Rough figures, taken from calculations and perturbed at random

1. m-HfO2, one Mg atom in place of a host Hf atom paired with Li at an interstitial site at nearest-neighbour distance: approximate HSE06 (remark: at or just beyond a band edge in HSE06) ε(-1/-2) referenced to the valence band edge 5.42 eV
2. hexagonal La2O3, Zr on La's site next to a vacancy of La: approximate HSE06 (remark: the host may rearrange around Zr_La–v_La(+1); the host may rearrange around v_La(0)) fixed-charge binding energy for Zr_La(+1) + v_La(0) → Zr_La–v_La(+1) 0.28 eV
3. rutile SnO2, interstitial Co atoms with charge +3: approximate r2SCAN (remark: At the highest saddle the closed shell isn't the lowest electronic state; If the spin changes on the way, to 2 unpaired electrons, the barrier in r2SCAN could be as low as 1.11 eV; If the spin changes on the way, to 2 unpaired electrons, the barrier in HSE06 could be as low as 0.92 eV; If the spin changes on the way, to 4 unpaired electrons, the barrier in r2SCAN in the smaller cell could be as low as 1.18 eV) diffusion barrier (along [0 0 1]) 2.35 eV
4. β-Ga2O3, Ti_Ga substitution beside C at an O site: approximate HSE06 (remark: the host may rearrange around C_O–Ti_Ga(+5); C_O–Ti_Ga(+5) may not be converged) transition level above valence band (+5/+3) 1.2 eV
5. m-ZrO2, substitutional La on the Zr site paired with Y at a site normally held by Zr at nearest-neighbour distance: approximate HSE06 defect-pair binding energy for La_Zr(0) + Y_Zr(0) → La_Zr–Y_Zr(0) 0.96 eV
6. wurtzite GaN, Sc_Ga substitutional defect paired with one N atom in an interstitial position at nearest-neighbour distance: approximate HSE06 transition level below conduction band (+1/0) 1.58 eV
7. diamond cubic Si, As substituting for Si as a nearest neighbour of a single Sn atom replacing Si: approximate HSE06 energy released by the reaction As_Si(+1) + Sn_Si(0) → As_Si–Sn_Si(+1) 0.18 eV
8. zinc-blende GaAs (F-43m), Ga on As's site next to Zn on Ga's site: approximate HSE06 complex binding energy, Ga_As(0) + Zn_Ga(-1) → Ga_As–Zn_Ga(-1) 0.54 eV
9. zinc-blende CdTe, vacancy of Te next to a vacancy of Te: approximate HSE06 ε(+2/0) above the valence band maximum 0.93 eV
10. crystalline InGaZnO4, with Ga and Zn ordered in rows, first-neighbour pair formed by substitutional Al on the Ga site and N at a site normally held by O: approximate HSE06 transition level above valence band (0/-1) 2.11 eV
11. zinc-blende InP, Si substituting for In next to a single P vacancy: approximate HSE06 ε(+1/0) referenced to the valence band edge 0.65 eV
12. litharge-type SnO, complex of a missing tin atom and a vacant tin site: approximate HSE06 (remark: the host may rearrange around v_Sn–v_Sn(-2); v_Sn–v_Sn(-4) may not be converged) energy of the -2/-4 transition above the valence band top 0.19 eV